F4 H16 N19 O1 in P2₁3 was studied in ML-r2SCAN+rVV10, where its cohesion energy equals 3.64 eV/atom.

Within ML-r²SCAN, Au14 Pd3 Rh3 Sb2 in C2/m is found to have a cohesion energy of 3.76 eV/atom.

Within ML-r2SCAN+rVV10, CsAuS2Se in C2/c is found to have a cohesion energy of 3.30 eV/atom.

As9 N25 P6 in R-3 was studied in ML-r2SCAN+rVV10, where its cohesion energy equals 4.28 eV/atom.

Within ML-r²SCAN, TlYMgSe3 in Pnma is found to have a cohesion energy of 4.11 eV/atom.

Within ML-r2SCAN+rVV10, Na3InF6 in P21/c is found to have a cohesion energy of 4.08 eV/atom.

Within ML-r²SCAN, Fe3 Ir3 Ni5 Si3 Sn6 in Pmm2 is found to have a cohesion energy of 4.86 eV/atom.

As2 Cu1 La2 Nb2 O3 in P2 was studied in ML-r²SCAN, where its cohesion energy equals 6.04 eV/atom.